SrIn₂O₄ (P2₁/c), barium dopant on a strontium site
functional: ML-hybrid DFT (HSE06)
remark: further charges may be stable
ε(+1/0) − E_v: 0.47 eV

Ba₃SbP (P6₃/mmc)
functional: ML-r2SCAN+rVV10
effective mass (holes): 0.41 m₀

Ag(111)/Y₂O₃(110) stack
functional: ML-r2SCAN+rVV10
remark: this method failed a lab check
work of interfacial separation per unit area: 0.88 J/m²

FeScTaO₅ (Cmc2₁), pair of Ta_Fe and Fe_Ta antisite defects, charge: 0
functional: ML-r2SCAN+U
formation energy of a close antisite pair: 1.34 eV

TaNi₃Mo₂Pt₃ (Pnma)
functional: ML-DFT (r2SCAN)
shear modulus: 107 GPa

Zr₅GaSb₃ (P6₃/mcm), (0001) surface plane
functional: ML-DFT (r2SCAN)
E_surf: 1.46 J/m²

Zr₂Ni(101) contact on SnS₂(0001)
functional: ML-r2SCAN+rVV10 with HSE06 band edges
remark: this method failed a lab check
n-type barrier height: 0.58 eV

a-Se-As-S-Si (30 at.% As, 15 at.% S and 11 at.% Si, balance Se)
functional: an ML model of a learned potential
dens.: 3.53 g/cm³

ScNi6Ge4 (R-3m), (11-26) surface
functional: ML-DFT (r2SCAN)
WF: 4.37 eV

Zr(0001)/PbO(001) stack
functional: ML-r2SCAN+rVV10 with HSE06 band edges
n-type barrier height: 0.47 eV

Tl2GeSe4 (C2/m)
functional: ML-HSE06 with spin-orbit coupling where it matters, averaged at 300 K, over all directions
⟨m_h*⟩ (HSE06): 0.65 m₀

CaZnO₂ (P3₁21), zinc monovacancy
functional: ML-hybrid DFT (HSE06)
remark: further charges may be stable
ε(+1/0) − E_v: 0.82 eV

S₅Ge₃ (P6₃/mcm), sulfur vacancy (V_{S}) diffusion, path: the easiest
functional: ML-r2SCAN on a learned potential's paths
migration barrier: 0.90 eV

Ce₂Rh₃Al₉ (Cmcm)
functional: ML-DFT (r2SCAN)
incompressibility: 121 GPa

Cu (Pm-3n), dilute-limit Zr incorporation
functional: ML-DFT (r2SCAN)
E_sol relative to the pure solute element: 0.65 eV

Ba2Mg4PdCu (Amm2)
functional: ML-DFT (r2SCAN)
Drude plasma energy ħΩ_p: 3.48 eV